Compound; Space group; Theory; Modulus of elasticity in shear [GPa]
Co6Rh9W5; P-1, no. 2; ML-DFT (r2SCAN); 121
Li5TlF8; Immm, no. 71; ML-r²SCAN+rVV10; 26.1
In2Ni25Sn3; P4/mmm, no. 123; ML-DFT (r2SCAN); 82
NdNi4B; P6/mmm, no. 191; ML-DFT (r2SCAN); 77
Ti6CoIr5; Cmmm, no. 65; ML-DFT (r2SCAN); 84
CaY2HfP4; P2/m; ML-DFT (r2SCAN); 63
KNaZnI4; I222; ML-DFT (r2SCAN); 4.75
BaSrSc16P10Se10; R3m, no. 160; ML-DFT (r2SCAN); 47.2
SrRh2(SeO3)4; P2/m; ML-r²SCAN+U; 33.6
La2Hf6In3Si; P-42m, no. 111; ML-DFT (r2SCAN); 39.1
Ba2BeSb2; P42/mcm, no. 132; ML-r²SCAN+rVV10; 19.1
K4SnGe3Se12; R3, no. 146; ML-DFT (r2SCAN); 7.9